Throughout this document, values are a machine-learned model's estimates of what the named functional would produce, not calculations or measurements. Some random noise has been added.

In this work, the relaxed film-substrate work of separation for Pd(111) in contact with Pt-ended delafossite-type PtCoO2(0001) across an interface containing N at a coverage of 0.86 ML (remark: this method has passed no lab check, and failed one on pairs that react) at the estimated r2SCAN+rVV10 level is 0.8 J/m².
With estimated r2SCAN, the relaxed work of separation for the TiN(001)/fluorite-type CaF2(110) stack with 1/4 ML of Cl between the layers (remark: not checked against measurements) is 0.6 J/m2.
Using estimated r2SCAN+rVV10, we find that the relaxed separation work (lower of the values for leaving the impurity on the film or on the substrate) for TiB(101) (FeB structure) coated with Mg(0001), with 9.5 atoms/nm² of F at the boundary (remark: this method has passed no lab check, and failed one on pairs that react) is 2.0 J/m2.
The relaxed work of adhesion for an interface holding B at 0.67 monolayer coverage between Ir(001) and Al2O3(0001) (corundum structure) (remark: this method failed a lab check: a work of adhesion's change between two substrates), according to estimated r2SCAN+rVV10, is about 2.14 J/m2.
The estimated r2SCAN functional places the separation energy per unit area (after relaxation, impurity kept on the side that minimizes the energy) for the Tl(0001)/rock salt-type TaC(001) stack with an amount of Cl equivalent to 0.56 ML between the layers (remark: not checked against measurements) at 0.5 J/m2.
The relaxed work of adhesion obtained with estimated r2SCAN for Pd(001) deposited over B at a coverage of 0.93 ML on W2C(111) (ζ-Fe2N structure) (remark: not checked against measurements) is 2.9 J/m².
In the case of the NiAl(110)/TaN(110) (rock salt structure) stack with an amount of B equivalent to 0.21 ML between the layers (remark: not checked against measurements), the film-substrate work of separation (including relaxation, with the impurity remaining on the surface where it is more stable) from estimated r2SCAN is 3.1 J/m².
With the estimated r2SCAN functional, the relaxed separation energy per unit area for an overlayer of Au(001) on CuAl2-type W2B(101) with B at a dose of 1.0e15 cm^-2 at the buried interface (remark: not checked against measurements) works out to 2.0 J/m2.
The short answer is that the estimated r2SCAN+rVV10 work of separation (relaxed, with the impurity staying on whichever surface gives the lower energy) for the W(110)/Pd2Si(0001) (Fe2P structure) interface after the addition of 12.5 H atoms per square nanometre (remark: this method has passed no lab check, and failed one on pairs that react) is about 2.1 J/m².
Estimated r2SCAN+rVV10 puts the interfacial work of separation (both surfaces relaxed, impurity retained by the one that binds it more strongly) for W(110) on CaO(110) (rock salt structure) with 6.2 atoms/nm² of Mn where the two meet (remark: this method failed a lab check: a work of adhesion's change between two substrates) at about 3.14 J/m2.
Estimated relaxed interfacial work of separation for OsB2(110) (ruthenium diboride structure) covered first with N at 1.33 monolayer coverage and then with Tl(0001) (remark: not checked against measurements) (estimated r2SCAN): 0.72 J/m2.
The table lists the estimated r2SCAN impurity-modified work of separation for Ni(001) in contact with TiO2-ended BaTiO3(001) (cubic perovskite structure) across an interface containing 5.0e14 C atoms per square centimetre (remark: not checked against measurements) as 1.1 J/m2.
